ML-r²SCAN with HSE06 band edges predicts that a Sm_Ba center in monoclinic BaAu2(SO4)4 in C2/m (growth conditions giving the lowest defect formation energy) (remark: further charges may be stable) has a formation energy with Fermi level in mid gap of 1.67 eV.
ML-r²SCAN+rVV10 gives paired As-on-Sc and Sc-on-As antisites in cubic scandium arsenide Sc4As3 in I-43d (charge: 0) an energy to exchange two nearby atoms of 5.47 eV.